B3H9SBr (P21/m) by ML-DFT (r2SCAN) → r2SCAN band gap without spin-orbit coupling 5.67 eV
C9H9CrNO7 (Cc) by ML-DFT (r2SCAN) → r2SCAN band gap without spin-orbit coupling 2.81 eV
Sr2Sn (Fm-3m) by ML-DFT (r2SCAN) → r2SCAN band gap without spin-orbit coupling 0.72 eV
C8H11N3O6S (P-1) by ML-DFT (r2SCAN) → r2SCAN band gap without spin-orbit coupling 3.29 eV